Machine-learning estimates for known or invented materials (not simulated directly)

crystal & space group & method & predicted band gap [eV] \\
\hline
C10H9FP2O4 & Imm2 & ML-hybrid DFT (HSE06) & 4.95 \\